Formula  Theory  Result
hexagonal indium nitride (11-20)/orthorhombic lead chloride (101) heterointerface, coincidence cell 3  ML-r²SCAN+rVV10 with HSE06 band edges  ΔEv (InN relative to PbCl₂) 1.34 eV
rhombohedral KLaO₂ (10-11)/hexagonal cadmium sulfide (11-20) heterointerface  ML-r²SCAN+rVV10 with HSE06 band edges  ΔEv (KLaO₂ relative to CdS) -0.21 eV